In and Pt on each other's sites in La3Pt2In2 (Pbcm) (charge: 0) was studied in ML-r2SCAN, where its formation energy of a close antisite pair equals 0.97 eV.
Within ML-r2SCAN, the Pd_Fe + Fe_Pd antisite pair in cubic FePd$_{2}$C (Fm$\bar{3}$m) (charge: 0) is found to have a formation energy of a close antisite pair of 0.23 eV.
The Fe_Si + Si_Fe antisite pair in monoclinic FeSi$_{3}$ (C2/c) (charge: 0) was studied in ML-r2SCAN, where its formation energy of a close antisite pair equals 3.16 eV.
Fe and Na on each other's sites in NaFeF3 (Cmcm) (charge: 0) was studied in ML-r2SCAN+U, where its formation energy of a close antisite pair equals 0.90 eV.